hexagonal La3FeRhS7 (space group P6_3, hexagonal)
functional: ML-r²SCAN
remark: without LO-TO splitting
highest optical phonon frequency at Γ: 357 cm-1

tetragonal Li2FeGe (space group I4/mmm, tetragonal)
functional: ML-r²SCAN
predicted VBM–CBM gap: 0.00 eV

orthorhombic Gd4Mg4BeZn4O15 (space group Cmcm, orthorhombic)
functional: ML-HSE06 with spin-orbit coupling where it matters, over all directions
electron band mass: 0.47 m_0

amorphous TiO2-TeO2 (molar ratio 52:48)
functional: ML-r2SCAN+rVV10
remark: a learned potential made the glass
Young's modulus: 67 GPa

trigonal CoScTeO6 (space group P312, trigonal)
functional: ML-r2SCAN+U
electron band mass: 2.04 m_0

ScTaO4 (space group P2/c), Fe on Ta's site
functional: ML-r2SCAN with HSE06 band edges
remark: further charges may be stable
E(+/0) - E_VBM: 1.11 eV

amorphous C63La32N5 (2.334 g/cm3)
functional: ML-r2SCAN+rVV10
remark: a learned potential made the glass
formation energy relative to the pure elements: -0.33 eV per atom

amorphous As29Ge11Se60
functional: ML-r2SCAN+D3
remark: a learned potential made the glass
predicted band gap excluding tail states: 1.76 eV